Estimated by a model fitted to DFT

Fm-3m PtIn2(111) on I-42d CuAlS2(110) by surrogate r2SCAN+rVV10 (remark: this method failed a lab check: work of separation) => work of separation 0.8 J/m²
TaB(111) on MnGa(001) by surrogate r2SCAN+rVV10 => work of separation 4.3 J/m²
Fm-3m Co2FeAl(100) on P-3m1 Co2AlSi2(01-11) by surrogate r2SCAN+rVV10 => work of separation 4 J/m²
Ni(110) on NaI(100) by surrogate r2SCAN+rVV10 (remark: this method failed a lab check: work of separation) => work of separation 0.8 J/m²
Mo(111) on FeSi(110) by surrogate r2SCAN+rVV10 (remark: this method failed a lab check: work of separation) => work of separation 4.4 J/m²
Pnma Ni2Ge(100) on R-3m Th3N4(01-15) by surrogate r2SCAN+rVV10 (remark: this method failed a lab check: work of separation) => work of separation 1.8 J/m²
CoSn2(100) on Sr2ZnN2(110) by surrogate r2SCAN+rVV10 (remark: this method failed a lab check: work of separation) => work of separation 1.1 J/m²
AgCoO2(0001) on cubic C(110) by surrogate r2SCAN+rVV10 => work of separation 2.4 J/m²
P4mm BaTiO3(210) on Pnnm InS(010) by surrogate r2SCAN+rVV10 => work of separation 1.2 J/m²
CaMg2Bi2(0001) on BaAgSb(0001) by surrogate r2SCAN+rVV10 => work of separation 0.9 J/m²
C2/m TaTe2(20-1) on P-3m1 SrZn2P2(0001) by surrogate r2SCAN+rVV10 (remark: this method failed a lab check: work of separation) => work of separation 0.4 J/m²
P63/mmc Ti3Al(0001) on P63/mmc Re(0001) by surrogate r2SCAN+rVV10 => work of separation 5.2 J/m²